Estimates, from a fitted model

Columns: ML-estimated electrical resistivity [μΩ cm]; ML-estimated Debye temperature [K]; ML-estimated point of fusion [kelvins]
ScPtGe0.3Si0.7 | 77 300 1900
Nb2Co | 68 347 1700
Sn0.2Ge0.8Sb | 52 214 640
Yb0.94Fe4Sb11.8286As0.2414 | 175 287 1100
Nd7Pt3 [P63mc] | 171 168 1400
Cu2CaAs2 | 53 281 1300
NiCuGe | 23.4 345 1100
TmBiSe | 64 184 1600
Pt0.98Rh0.02 | 12.7 237 2000
Nb2MgO | 44.8 414 1900
TiHfNPt | 81 333 2300
GeFe2 [Fd-3m, No. 227] | 119 363 1300
PrAl1.54Si0.46 | 67 379 1700
Co7Se8 | 128 284 1200
Pd2Co2HoC [I4/mmm, No. 139] | 73 290 1400
La0.9Bi0.1Co1.91As2 | 88 314 1600
Mo0.94Ta0.06 | 7.0 444 2700
SiZn11 | 15.6 307 720
FPt | 23.6 191 930
EuSi12Os4 [Im-3, No. 204] | 197 435 1800
Ni2Cu2Sc5Sb7 | 58 292 1400
Lu2GeO | 89 301 2200
Zr0.7Nb0.3N0.964 | 32.7 578 3100
chromium diarsenide | 156 431 1300
SnInGd | 60 212 1400
PdWO2 | 33.1 344 1800
LaAl0.35Si1.65 [I41/amd, No. 141] | 51 372 1700
Bi7Zr3 | 110 189 1300
Hg2Ir2O7 [Fd-3m] | 673 293 1300
Ca0.6Na0.4Fe2As2 | 303 275 1400
GdGe2Rh0.5Os1.5 | 128 272 1900
EuPt1.6Al0.4 [Fd-3m, No. 227] | 76 194 1800